Calculated results with some random noise added

At the approximate HSE06 level, substitutional Ge on the Al site and a single Si atom replacing Al side by side in α-Al2O3 shows a (0/-2) level measured from the valence band maximum of 6.93 eV.

At the approximate DFT-HSE06 level, a pair made of a Si antisite on the C site and a vanadium dopant on a Si site in 4H-SiC shows a (+/2+) thermodynamic transition level above the valence band edge of 0.76 eV.